Output of a DFT surrogate for possibly hypothetical materials

Ba6CaSb6Sr2 (space group P-1) / ML-r2SCAN+rVV10 / electron effective mass 0.58 m_0
BiIn4Te3 (space group C2/m) / ML-r²SCAN / shear modulus μ 18.8 GPa
a-Ta0.8Hf0.2O2.4/GaAs gate stack / ML-r2SCAN with hybrid band edges (remark: a learned potential made the glass; this method failed a lab check) / CBO (insulator relative to the semiconductor) 1.28 eV
Au6Fr12Hf3S18Y2 (space group P-1) / ML-r2SCAN and r2SCAN+rVV10 / static ε_r 8.8